# Estimates from a network trained on simulations for real and hypothetical materials (not first-principles results)

Within ML-r2SCAN+U+rVV10 and HSE06, CdMn2Cl6 (space group No. 162) is found to have a static relative permittivity of 7.0.
Rb3Ga2SbAs10P2 (space group No. 8) was studied in ML-r2SCAN, where its static relative permittivity equals 11.2.
NeSF6 (space group No. 63) was studied in ML-r2SCAN+rVV10, where its static relative permittivity equals 3.85.
bismuthyl nitrate (BiO(NO3)) (space group No. 39) was studied in ML-r2SCAN and r2SCAN+rVV10, where its static relative permittivity equals 20.3.
Within ML-r2SCAN, CaTiReB5O14 (space group No. 1) is found to have a static relative permittivity of 8.2.
ZrPaO4F (space group No. 14) was studied in ML-r2SCAN, where its static relative permittivity equals 23.1.
Ti7GeO16 (space group No. 7) was studied in ML-r2SCAN, where its static relative permittivity equals 57.4.
Within ML-r2SCAN+U and PBEsol+U, MnVPoF5 (space group P-1) is found to have a static relative permittivity of 9.1.